{"formula": "ordered Ba0.8Ca0.2O", "sg": "R-3m", "case": "at 300 kelvin", "xc": "ML-r2SCAN", "isotopically pure lattice thermal conductivity [W/(m K)]": 1.98}
{"formula": "Eu2Nb2O7Cl2", "sg": "C2/m", "xc": "ML-r2SCAN", "mean electron effective mass [m_e]": 19.3}
{"formula": "TaIr3Ga2", "sg": "Cmmm", "xc": "ML-PBEsol", "formation energy [eV/atom]": -0.49}
{"formula": "Pt6CuAl", "sg": "P4/mmm", "case": "(100) slab", "xc": "ML-RPBE", "adsorption energy of O by RPBE [eV]": 0.69}
{"formula": "YCuS2", "sg": "P63/mmc", "xc": "ML-r2SCAN+rVV10", "hole mass [m_e]": 1.07}
{"formula": "glassy SiO2-La2O3-K2O-MgO (molar ratio 80.9:8.4:3.9:6.7)", "xc": "ML-r2SCAN+rVV10", "remark": "a learned potential made the glass", "formation energy [eV/atom]": -3.09}
{"formula": "FeSi2O6", "sg": "C2/c", "xc": "ML-r2SCAN+U", "remark": "without LO-TO splitting", "highest zone-center phonon frequency [cm-1]": 1107}
{"formula": "zinc silicon arsenide (ZnSiAs2)", "sg": "Aem2", "xc": "ML-r2SCAN+rVV10", "mean lattice thermal conductivity with one isotope of each element at 300 K by the Boltzmann equation in r2SCAN [W/(m K)]": 22.3}